Estimates, from a fitted model

ML-estimated fundamental band gap [eV]
Sm1.94Pr0.06S3 (C2/m, monoclinic) 2.45
Ni1.85Ba0.15SiO4 4.30
Ca3Bi2Te5.99Se0.01 0.60
Ba0.9Sr0.1MgPF 2.17
RbEu3Cd4O9 2.98
CrFeP2O8 2.31
Nb2SrO5 0.94
Ba0.98Mo0.02O (Fm-3m, cubic) 3.49